# Estimates from a network trained on simulations for real and hypothetical materials

A neutral Te vacancy in NiGeTe in Pca21 (Te-rich) was studied in ML-r2SCAN, where its ΔE<sub>f</sub> equals 2.4 eV.
A (010) slab of orthorhombic molybdenum titanium silicide MoTi<sub>2</sub>Si in Cmcm was studied in ML-r2SCAN, where its workfunction equals 4.6 eV.
Within ML-r2SCAN+rVV10 with HSE06 band edges, the interface between Nb(110) and fluorite-structured ThO<sub>2</sub>(110) is found to have a Schottky barrier to the conduction band of 1.9 eV.
P-3m1 ZrS2(0001) on P63/mmc La(0001) was studied in ML-r2SCAN+rVV10 (remark: this method failed a lab check), where its work of separation (WoS) equals 2.3 J m⁻².